Estimates, from a fitted model

compound | ML-estimated bulk modulus [GPa]
PtGe2As3 is 106
KSbN2O8 is 20.1
NdSi2HO6 is 94
Sc6O5 is 160
NaMg2ZnF7 is 77
YHf2 is 74
WO1.9F1.1 is 110
K2ZnO2 (P21/c) is 48.3
AlPdS2 is 91
GeS0.44Se0.56 is 38.5
Li2CeIn2Cu2Ge4 is 70
Fe4C is 170
Sr(HO)2 is 31.8
Mg0.98Al0.02TeO3 is 60
BaSm2Al2O7 is 157
Li2WO3 is 121
YAs2 is 76
CeRu4B12 (Im-3) is 247
Si3Fe3B2O12 is 134
Zr2Ag3Pt3 is 167
Cs3BO2 is 19.9
BaBiO2Br is 40.0
Pr2Ti4O11 is 150
Ba0.65Sr0.35O is 80